# Estimates from a network trained on simulations for real and hypothetical materials

[ML-r²SCAN] Zn2InVO6 (C2/c): Pugh's ratio B/G = 2.90
[ML-r2SCAN+rVV10] NbRu (101) deposited on Ru (10-10), lattice match 4: shortest nearest-neighbour distance across the interface = 2.47 Å
[ML-r²SCAN] La3Pd2Zn7 (R-3m): lowest plasmon energy ħω_pl = 12.1 eV
[ML-HSE06] C14H14N2 (P-1): estimated energy gap including spin-orbit interaction = 3.77 eV
[ML-r2SCAN+U] Sr4CoTaO8 (Cmmm): effective mass of electrons along the crystallographic c axis = 0.88 m0
[ML-r²SCAN] Be2OSe (I-42d): refractive index n = 2.17
[ML-r2SCAN+rVV10] BaZnF4 (010) deposited on Bi2SiO5 (100): dipole-induced potential shift at the interface = -0.49 eV
[ML-r²SCAN] NiPd8Au2 (C2/m): DOS(E_F) (with SOC) = 0.90 per eV per atom
[ML-r2SCAN shifted to the HSE06 gap] Rb2TlBiF8 (I-4m2): refractive index at 589 nm (E ⊥ c) = 1.66
[ML-r²SCAN] LiNiPaS3 (C2): largest longitudinal piezoelectric modulus d = 8.5 pC/N
[ML-r²SCAN] Ag6SnBi (Pmm2): absorption cross section per particle volume (C_abs/V) for a small sphere immersed in water, 700 to 1350 nm = 4.10 μm²/μm³
[ML-HSE06 + SOC] In0.6875Al0.3125As0.875P0.125/In0.5625Al0.4375As0.625P0.375 heterojunction, coherently strained to (110)-oriented InP: estimated E_g(In0.6875Al0.3125As0.875P0.125) = 1.14 eV